Estimates, from a fitted model

compound | ML-estimated bulk modulus B [GPa]
intermetallic Ta0.63W0.37 is 238
Ge0.85Si0.15 is 78
Cd0.97In0.03S is 60
intermetallic LaNiPb is 71
Cd2In6S15Zn4 is 60
intermetallic Ni2Cu is 169
calcium ruthenium oxide CaRu4O8 is 192
Pr2Ti2O7 is 169